Estimates, from a fitted model

ML-estimated volume per atom [Å³]
Sr2NbGa6Ni2Pd5: 17.20
P3CBr13N2: 30.9
Cd2YGaTe5: 31.3
Ni2Mo3O: 12.56
DyH4Cl3O11: 12.46
MnSnIr2: 15.33
Ba2GaGeO: 26.4
Ta0.25Nb0.75FeGe: 14.29
SmCo4Sn2: 16.26
Ge0.27Si0.73O2: 12.78
MnH9C3O4F2: 9.38
CaBiO(SbO4): 14.08
Al4Sn3Se8S3: 26.0
Mg3Sb7F39: 13.72
KSnSe3: 30.3
CdLaGaS4: 23.5